Machine-learning estimates, not calculations

Q: What does ML-estimated HSE06 give for a pair made of a substitutional silicon impurity and a vanadium interstitial defect in C (No. 227) (remark: shallow levels aren't counted)?
A: The transition level above valence band (+1/0) is 3.49 eV.

Task: estimate the surrogate HSE06 result for the nearest-neighbour configuration of one Li atom in place of a host Si atom and Sn substituting for Si in β-Si3N4 (P63/m) (remark: shallow levels aren't counted).
Answer: position of the -3/-5 level above the VBM 5.24 eV

Task: estimate the estimated HSE06 result for As on Si's site next to Li on Si's site in α-quartz SiO2 (remark: shallow levels aren't counted).
Answer: (-2/-4) level measured from the valence band maximum 6.85 eV

Q: What does ML-HSE06 give for Ca on Al's site next to interstitial O in alpha-Al2O3 (R-3c) (remark: shallow levels aren't counted)?
A: The (-1/-3) level measured from the valence band maximum is 4.65 eV.

Task: estimate the surrogate HSE06 result for Zn on the Ga sublattice next to the Zn-on-Ga substitution in 3C-GaP (remark: shallow levels aren't counted).
Answer: thermodynamic charge transition level (-1/-2) from the valence band 0.33 eV

Task: estimate the surrogate HSE06 result for the 1NN complex of a single Ge atom replacing C with Ti at a site normally held by C in 4H-SiC (remark: shallow levels aren't counted).
Answer: position of the 0/-1 level above the VBM 3.09 eV